Slide 4: K3CoI5 at a glance
ML-estimated point of fusion: 790 kelvin
For comparison, NaPmSe4 has an ML-estimated melting point of 1500 K.
Take the ML-estimated melting temperature T_m of Zn2Pd (P21/c) to be 1117 K.
By comparison, the ML-estimated melting point of Ce2Si (Pnma) is 1200 K.
Hi all, just a reminder that the ML-estimated melting temperature T_m of Tm2Sn6Rh is 1349 K.
Q: What is the ML-estimated melting point T_m of K3InBr6?
A: 908 K.
The ML-estimated T_m of CePt6 is generally given as 2585 K.